Compound & Space group & Method & Predicted band gap E$_g$ [eV] \\
\hline
Ni$_5$GeSb & P4/mmm & ML-r2SCAN & 0.0 \\
Zr$_6$Hf$_3$K$_4$Cs$_8$O$_{27}$ & Pna2$_1$ & ML-r2SCAN & 2.8 \\
MoEuZn$_2$O$_6$ & P2$_1$/c & ML-r2SCAN & 0.0 \\
MgAl2GeP4 & Pc & ML-r2SCAN & 1.7 \\